Estimates from a network trained on simulations (not calculations)

When Rb5CrFeF12 [P-1, no. 2] is calculated with ML-r2SCAN+U, the mh* is 29 mₑ. When BeAl2Te4 [P-42m, no. 111] is calculated with ML-r2SCAN+rVV10, the mh* is 0.6 mₑ.